Estimated by a model fitted to DFT

## V3S (100) [I-42m]/CaO2 (001) [I4/mmm] junction
estimated r²SCAN+rVV10 results
remark: this method failed a lab check: work of separation
separation work: 6.67 J/m2

## Ba3SnO (100) [Pm-3m]/Ag2O3 (010) [Fdd2] junction
estimated r²SCAN+rVV10 results
remark: this method failed a lab check: work of separation
separation work: 4.82 J/m2

## LaGaO3 (010) covered by Li (110)
estimated r²SCAN+rVV10 results
remark: this method failed a lab check: a work of adhesion's change between two substrates
ideal work of separation (W_sep): 3.24 J/m2

## RuAl (111) [Pm-3m]/Zr2Se (110) [Pnnm] junction
estimated r²SCAN+rVV10 results
separation work: 4.55 J/m2

## CeO2 (110) covered by Pt3Sn (111)
estimated r²SCAN+rVV10 results
remark: this method failed a lab check: a work of adhesion's change between two substrates
ideal work of separation (W_sep): 1.11 J/m2

## NiB (010) [Cmcm]/Al2O3 (100) [C2/m] junction
estimated r²SCAN+rVV10 results
remark: this method failed a lab check: work of separation
separation work: 0.85 J/m2

## NbN (100) [Fm-3m]/TmNiSb (100) [F-43m] junction
estimated r²SCAN+rVV10 results
remark: this method failed a lab check: work of separation
separation work: 1.89 J/m2

## Fd-3m Bi2Ir2O7(110) on Pnma YCrO3(100)
estimated r²SCAN+rVV10 results
remark: this method failed a lab check: work of separation
separation work: 1.68 J/m2

## Ti2O3 (0001) [R-3c]/HoTl (111) [Pm-3m] junction
estimated r²SCAN+rVV10 results
separation work: 2.61 J/m2

## B-terminated AlB2 (0001) covered by Ru (0001)
estimated r²SCAN+rVV10 results
remark: this method has passed no lab check, and failed one on pairs that react
ideal work of separation (W_sep): 4.25 J/m2

## PtSi (100) [Pnma]/ZnSe (110) [F-43m] junction
estimated r²SCAN+rVV10 results
remark: this method failed a lab check: work of separation
separation work: 0.85 J/m2

## Ru5Si3 (110) [Pbam]/Rb2O (110) [Fm-3m] junction
estimated r²SCAN+rVV10 results
remark: this method failed a lab check: work of separation
separation work: 1.55 J/m2

## Ta2Ni (110) [I4/mcm]/ZrSiO4 (110) [I41/amd] junction
estimated r²SCAN+rVV10 results
remark: this method failed a lab check: work of separation
separation work: 2.08 J/m2

## R-3c TeO3(0001) on Fm-3m Rb2Se(111)
estimated r²SCAN+rVV10 results
separation work: 0.84 J/m2

## SrO2 (001) [I4/mmm]/Ge2As2Te5 (0001) [P-3m1] junction
estimated r²SCAN+rVV10 results
separation work: 0.32 J/m2

## Er (10-10) [P63/mmc]/YB12 (100) [Fm-3m] junction
estimated r²SCAN+rVV10 results
separation work: 3.94 J/m2

## CoAl (100) [Pm-3m]/ScTe (10-13) [P63/mmc] junction
estimated r²SCAN+rVV10 results
separation work: 3.94 J/m2

## PtCoO2 (01-12) [R-3m]/Ti2GaC (0001) [P63/mmc] junction
estimated r²SCAN+rVV10 results
separation work: 4.89 J/m2

## Al (110) [Fm-3m]/MgS (100) [Fm-3m] junction
estimated r²SCAN+rVV10 results
remark: this method failed a lab check: work of separation
separation work: 0.42 J/m2

## Pm-3m ZrIr3(111) on P63/mmc Co(10-10)
estimated r²SCAN+rVV10 results
separation work: 4.5 J/m2

## CuAlTe2 (110) [I-42d]/Si (111) [Fd-3m] junction
estimated r²SCAN+rVV10 results
separation work: 1.59 J/m2

## Pd (110) [Fm-3m]/Ta2AlC (0001) [P63/mmc] junction
estimated r²SCAN+rVV10 results
separation work: 5.39 J/m2

## TaO2 (110) [P42/mnm]/YSi2 (001) [I41/amd] junction
estimated r²SCAN+rVV10 results
separation work: 1.3 J/m2

## Li2Se (111) [Fm-3m]/ZnS (110) [F-43m] junction
estimated r²SCAN+rVV10 results
separation work: 0.46 J/m2

## P42/mnm TaO2(110) on I4/mmm NbPd3(001)
estimated r²SCAN+rVV10 results
separation work: 2.46 J/m2

## Nb2AlC (10-10) [P63/mmc]/PbBr2 (100) [Pnma] junction
estimated r²SCAN+rVV10 results
remark: this method failed a lab check: work of separation
separation work: 0.85 J/m2

## IrGe4 (0001) [P3121]/CrSb (10-10) [P63/mmc] junction
estimated r²SCAN+rVV10 results
separation work: 1.83 J/m2

## Ibam SiS2(100) on 4H SiC(0001)A
estimated r²SCAN+rVV10 results
separation work: 0.98 J/m2

## PtCoO2 (0001) [R-3m]/NbTe2 (20-1) [C2/m] junction
estimated r²SCAN+rVV10 results
separation work: 2.68 J/m2

## Fm-3m PaN(100) on I4/mcm Ir3Si(001)
estimated r²SCAN+rVV10 results
separation work: 4.47 J/m2

## Ag (110) [Fm-3m]/LiTl (110) [Pm-3m] junction
estimated r²SCAN+rVV10 results
separation work: 1.65 J/m2

## Na2O (111) covered by Zn (0001)
estimated r²SCAN+rVV10 results
remark: this method failed a lab check: a work of adhesion's change between two substrates
ideal work of separation (W_sep): 0.64 J/m2